Properties predicted by machine learning for possibly hypothetical materials

Formula; Method; Specific interfacial energy [J/m²]
V2AlC on Si(001); ML-DFT-r2SCAN; 0.80
6H-SiC(000-1) contacted by trinickel silicide; ML-DFT-r2SCAN; 1.54
ZrZn on SiGe(110); ML-DFT-r2SCAN; -0.06
silicon(100) contacted by Mo3Ge; ML-DFT-r2SCAN; 1.23